Machine-learning estimates, not calculations

With ML-estimated HSE06, we obtain for the Na–O complex (Na_Hf–O_i) in ordered Hf0.5Zr0.5O2 in #7 (alloy with ordered site occupancy) (remark: shallow levels aren't counted) an E(+/0) - E_VBM of 1.11 eV.

With ML-predicted HSE06, we obtain for the P–N complex (P_Mo–N_i) in 2H-MoS2 in #194 (remark: shallow levels aren't counted) an E(0/-) - E_VBM of 1.34 eV.

With ML-estimated HSE06, we obtain for Ba on Ge's site next to Sc on Ge's site in rutile GeO2 in P42/mnm (remark: shallow levels aren't counted) an E(2-/3-) - E_VBM of 2.21 eV.

Calculations on a defect pair of a Ga atom occupying a Si lattice site and a vanadium atom occupying a Si lattice site in 4H-SiC in #186 with surrogate HSE06 (remark: shallow levels aren't counted) yield an E(-/2-) - E_VBM of 2.56 eV.

With ML-HSE06, we obtain for the B–Nb complex (B_Al–Nb_La) in rhombohedral perovskite AlLaO3 (remark: shallow levels aren't counted) an E(+/0) - E_VBM of 3.99 eV.

With ML-predicted HSE06, we obtain for the Y–Be complex (Y_Ga–Be_i) in CuAu-type In0.5Ga0.5As (alloy with ordered site occupancy) (remark: shallow levels aren't counted) an E(2+/0) - E_VBM of 0.63 eV.

Calculations on the Ca–Cr complex (Ca_B–Cr_i) in cubic BAs with ML-predicted HSE06 (remark: shallow levels aren't counted) yield an E(0/-) - E_VBM of 1.75 eV.

Calculations on the vacancy–Na complex (Vac_O–Na_i) in m-HfO2 with ML-predicted HSE06 (remark: shallow levels aren't counted) yield an E(0/-) - E_VBM of 5.18 eV.